Sc6Sb3TeSe2 (C2/m, monoclinic) was studied in ML-r2SCAN, where its absorptive part of the interband relative permittivity at 1.5 eV equals 7.7.
LiKS (Pnma, orthorhombic) was studied in ML-r2SCAN+rVV10, where its elastic modulus (E) equals 42.3 GPa.
Within ML-r2SCAN, ordered Ba0.5Sr0.5SeS2 (C2/c, monoclinic) is found to have an energy offset of the second conduction band from the first of 0.27 eV.
Within ML-r2SCAN, a neutral oxygen vacancy (V_O) in Li2SrTiO4 (P3_121, trigonal) is found to have a vacancy-induced Δμ_tot of -0.002 μ_B.
Ca3Te12Mo4W2 (I-4, tetragonal) was studied in ML-r2SCAN+U shifted to the HSE06 gap, where its zero-frequency electronic birefringence Δn(0) equals 0.179.
CrFe3 (Pm-3m) was studied in ML-r2SCAN, where its vibrational Helmholtz energy A_vib at 298 K equals 0 meV per atom.
La4RhPS2 (P2/m, monoclinic) was studied in ML-r2SCAN+rVV10, where its absorptive part of the interband relative permittivity at 1.5 eV equals 4.60.
Within ML-r2SCAN+rVV10, Ca6Zn4HgBi6As (R-3m, rhombohedral) is found to have an E_coh of 2.82 eV per atom.